Learned estimates of DFT results for possibly hypothetical materials (not calculations):

ordered BeSe0.5S0.5 [I-42d], 300 K by ML-r²SCAN → wavenumber below which vibrational modes carry 90% of the heat current 176 cm-1
ordered Zn0.875Cd0.125F2 [R-3c] by ML-r2SCAN+rVV10 → density 5.33 g/cm^3
tungsten nitride trichloride [P-1] by ML-r2SCAN+rVV10 → volume per atom 23.7 Å^3/atom
Mg2O6TaV [P21/m] by ML-r2SCAN+U shifted to the HSE06 gap → E_onset (direct absorption, α = 10/μm) 4.11 eV